## amorphous As44Sb11Se32S13
ML-DFT-HSE06 results
remark: a learned potential made the glass
predicted band gap excluding tail states: 2.02 eV

## NaGeInO3 (P63)
ML-DFT-HSE06 results
predicted energy band gap: 2.91 eV

## InGaAs (In content 25%)/GaAsSb (Sb content 6.25%) interface, strained to InP (001)
ML-HSE06+SOC results
remark: this method failed a lab check
conduction band offset of GaAs0.9375Sb0.0625 with respect to In0.25Ga0.75As: 0.12 eV

## InBSc2(110) slab (I-42d)
ML-DFT-PBEsol results
surface energy: 1.26 J/m²

## Rb(Ag2S)(SAg) (P-1)
ML-r2SCAN+rVV10 results
electron effective mass m*: 0.255 m_0

## gadolinium iron silicide (GdFeSi) (P4/nmm), (001)-oriented surface
an ML model of the study of adsorption in HSE06+D4 (starting from r2SCAN+rVV10's structures) results
adsorption energy ΔE_O calculated with HSE06+D4: -1.66 eV

## crystalline Al3Os/a-ZrO2 gate stack
ML-DFT-r2SCAN results
remark: a learned potential made the glass; this method failed a lab check
WF_eff: 3.66 eV

## MnVCu5NiO8 (P3m1), neutral Cu monovacancy, Cu-rich
ML-r2SCAN+U results
E_form: 0.10 eV